# A fitted model's guesses for known or invented materials

[ML-r2SCAN+rVV10 with HSE06 band edges] TiN(001) on MgGa2O4(001) (spinel structure): barrier height ΦBn = 0.5 eV
[ML-r2SCAN+rVV10 with HSE06 band edges] BaF₂(110)–Nb(110) interface: barrier height ΦBn = 2.3 eV
[ML-r2SCAN+rVV10 with HSE06 band edges] MgWO₄(010)–Pb(111) interface: barrier height ΦBn = 0.8 eV
[ML-r2SCAN+rVV10 with HSE06 band edges] Mo(110) on TeO2(100) (paratellurite structure): barrier height ΦBn = 2.0 eV
[ML-r2SCAN+rVV10 with HSE06 band edges] YAlO₃(100)–Re(0001) interface: barrier height ΦBn = 3.2 eV
[ML-r2SCAN+rVV10 with HSE06 band edges] Ir(001) on B2O3(01−11) (trigonal boria structure): barrier height ΦBn = 4.1 eV
[ML-r2SCAN+rVV10 with HSE06 band edges] Ta₂O₅(110)–Rh(111) interface: barrier height ΦBn = 2.1 eV
[ML-r2SCAN+rVV10 with HSE06 band edges] diamond-type C(111)–Re(0001) interface: barrier height ΦBn = 4.1 eV